Machine-learning estimates, not calculations

When bcc W(100) on top of monoclinic Ni3Sn4(001) is calculated with ML-estimated r2SCAN+rVV10, the ideal work of separation is 3.5 J m-2.

We ran ML-estimated r2SCAN+rVV10 on monoclinic TaSe3(10-1) on top of orthorhombic Ag3Sn(100) and found that its ideal work of separation is 0.5 J m-2.

We ran ML-estimated r2SCAN+rVV10 on Sr(001) on Si3N4(10−10) (α-silicon nitride structure) (remark: this method failed its lab check) and found that its ideal work of separation is 2 J m-2.

When P6/mmm ThNi2(10-10) on Pm-3m Ti3AlN(110) is calculated with ML-estimated r2SCAN+rVV10, the ideal work of separation is 5.3 J m-2.

When cubic Cu3TaS4(110) on top of rhombohedral Ga2O3(01-12) is calculated with ML-estimated r2SCAN+rVV10, the ideal work of separation is 0.7 J m-2.

When P63/mmc Sr(10-10) on P63/mmc Er(10-10) is calculated with ML-estimated r2SCAN+rVV10, the ideal work of separation is 1.3 J m-2.

We ran ML-estimated r2SCAN+rVV10 on monoclinic As2Te3(100) on top of trigonal SnSe2(0001) and found that its ideal work of separation is 0.2 J m-2.

We ran ML-estimated r2SCAN+rVV10 on rhombohedral RbLaO2(0001) on top of tetragonal TeO2(110) and found that its ideal work of separation is 1 J m-2.

When Pm-3m NbRh3(100) on Fm-3m GdSb(100) is calculated with ML-estimated r2SCAN+rVV10, the ideal work of separation is 3.2 J m-2.

We ran ML-estimated r2SCAN+rVV10 on cubic ZnGa2O4(100) on top of tetragonal SrHCl(001) and found that its ideal work of separation is 1 J m-2.

When P-6m2 LiPd(0001) on Fm-3m YP(100) is calculated with ML-estimated r2SCAN+rVV10, the ideal work of separation is 1.9 J m-2.

When tetragonal Ta4N5(100) on top of orthorhombic LaAsTe(101) is calculated with ML-estimated r2SCAN+rVV10 (remark: this method failed a lab check: work of separation), the ideal work of separation is 1.4 J m-2.

When hexagonal WC(10-10) on top of hexagonal Tc(10-10) is calculated with ML-estimated r2SCAN+rVV10, the ideal work of separation is 5.2 J m-2.

When Fm-3m NaI(100) on Pnnm PtO2(110) is calculated with ML-estimated r2SCAN+rVV10, the ideal work of separation is 0.8 J m-2.